According to ML-r2SCAN meta-GGA, Zn8CoSnAu [R3m] has an imaginary part of the relative permittivity at 633 nm of 34.3.
According to ML-r2SCAN meta-GGA, Ni2HfAu [Fm-3m] has an imaginary part of the relative permittivity at 633 nm of 17.5.
At the ML-r2SCAN meta-GGA level, Ca14La7FeIr14W [Immm] shows an imaginary part of the relative permittivity at 633 nm of 18.0.
At the ML-r2SCAN meta-GGA level, GeNi3Rh9 [R32] shows an imaginary part of the relative permittivity at 633 nm of 32.2.
At the ML-r2SCAN meta-GGA level, Y5HfAs6 [C2/m] shows an imaginary part of the relative permittivity at 633 nm of 10.5.
At the ML-r2SCAN meta-GGA level, Ba4InFeRh2 [R3m] shows an imaginary part of the relative permittivity at 633 nm of 12.9.
At the ML-r2SCAN meta-GGA level, YbInAs [P-62m] shows an imaginary part of the relative permittivity at 633 nm of 12.7.
At the ML-r2SCAN meta-GGA level, Ir3Cu [P4/mmm] shows an imaginary part of the relative permittivity at 633 nm of 33.9.